Machine-learning estimates for known or invented materials.

Calculations on melt-quenched amorphous Ga₀.₇₉Al₀.₂₁O₁.₅ with ML-r2SCAN+rVV10 (remark: a learned potential made the glass) yield a mass density (ρ) of 4.84 g cm⁻³.
With ML-r2SCAN+rVV10, we obtain for melt-quenched amorphous NbOxNy (O:N = 87:13) (remark: a learned potential made the glass) a mass density (ρ) of 4.48 g cm⁻³.
Calculations on melt-quenched amorphous Ge₀.₈₄Zr₀.₁Ba₀.₀₆O₁.₉₄ with ML-r2SCAN+rVV10 (remark: a learned potential made the glass) yield a mass density (ρ) of 4.10 g cm⁻³.
With ML-r2SCAN+rVV10, we obtain for melt-quenched amorphous SiZrBaOxNy (Si:Zr:Ba = 66:22:12, O:N = 66:34) (remark: a learned potential made the glass) a mass density (ρ) of 3.72 g cm⁻³.
Calculations on a-Ni₀.₅₄Sn₀.₃P₀.₁₆ with ML-r2SCAN (remark: a learned potential made the glass) yield a mass density (ρ) of 7.76 g cm⁻³.
With ML-r2SCAN+rVV10, we obtain for melt-quenched amorphous Pb₀.₆₅Zr₀.₂₂Al₀.₁₃O₁.₂₈₅ (remark: a learned potential made the glass) a mass density (ρ) of 7.10 g cm⁻³.
With ML-r2SCAN, we obtain for a-Cu₀.₆₂Ti₀.₁₇Sc₀.₀₅Si₀.₁₆ (remark: a learned potential made the glass) a mass density (ρ) of 6.78 g cm⁻³.
With ML-r2SCAN+rVV10, we obtain for melt-quenched amorphous Sn₀.₆₁Ga₀.₂₁Ge₀.₁₈O₁.₈₉₅ (remark: a learned potential made the glass) a mass density (ρ) of 5.99 g cm⁻³.
Calculations on melt-quenched amorphous Si₀.₆₇Sb₀.₁₃Se₀.₂ with ML-r2SCAN+rVV10 (remark: a learned potential made the glass) yield a mass density (ρ) of 3.62 g cm⁻³.
Calculations on amorphous Li67Mg24B9 oxynitride with 20% N with ML-r2SCAN+rVV10 (remark: a learned potential made the glass) yield a mass density (ρ) of 2.45 g cm⁻³.
With ML-r2SCAN+rVV10, we obtain for amorphous La90Si10 oxynitride with 22% N (remark: a learned potential made the glass) a mass density (ρ) of 6.01 g cm⁻³.
With ML-r2SCAN+rVV10, we obtain for amorphous Co70Y30 oxynitride with 14% N (remark: a learned potential made the glass) a mass density (ρ) of 5.48 g cm⁻³.
Calculations on amorphous S50Ti37Zn9Al4 oxynitride with 16% N with ML-r2SCAN+rVV10 (remark: a learned potential made the glass) yield a mass density (ρ) of 3.49 g cm⁻³.
Calculations on a-Fe₀.₆₅W₀.₀₈P₀.₂₇ with ML-r2SCAN (remark: a learned potential made the glass) yield a mass density (ρ) of 8.14 g cm⁻³.
With ML-r2SCAN+rVV10, we obtain for melt-quenched amorphous Si₀.₈₈B₀.₀₇Zr₀.₀₅O₁.₉₆₅ (remark: a learned potential made the glass) a mass density (ρ) of 2.30 g cm⁻³.
With ML-r2SCAN+rVV10, we obtain for melt-quenched amorphous Nb₀.₇Al₀.₃O₂.₂ (remark: a learned potential made the glass) a mass density (ρ) of 4.04 g cm⁻³.